Learned estimates of DFT results for possibly hypothetical materials:

Crystal	Space group	Functional	Estimated absorption edge offset above E_g [eV]
CdLi2Se3SiTe	P-1	ML-r2SCAN+rVV10 shifted to the HSE06 gap	0.317
Cl6CsLiPa	P-31c	ML-r2SCAN shifted to the HSE06 gap + spin-orbit coupling	1.506
Mg2Na3NpS6	C2/m	ML-r2SCAN+rVV10 shifted to the HSE06 gap	0.156
Bi2S5	P21	ML-r2SCAN+rVV10 shifted to the HSE06 gap	0.210
Mn5O12Sn	C2/m	ML-r2SCAN+U+rVV10 shifted to the HSE06 gap	0.289
NpO6Sr2Zn	P21/c	ML-r2SCAN shifted to the HSE06 gap + spin-orbit coupling	0.652
As3Bi4Lu9O27	Cm	ML-r2SCAN shifted to the HSE06 gap	0.384
CuGa2In2O8Rh	Cmcm	ML-r2SCAN shifted to the HSE06 gap	0.396
AuCsP2Rb	Cmcm	ML-r2SCAN+rVV10 shifted to the HSE06 gap	0.235
Ca2CdF8Zn	Pmmm	ML-r2SCAN shifted to the HSE06 gap	0.855
AuSe2Y	P1	ML-r2SCAN shifted to the HSE06 gap + spin-orbit coupling	0.280
CeO6PaSr2	Fm-3m	ML-r2SCAN shifted to the HSE06 gap	0.386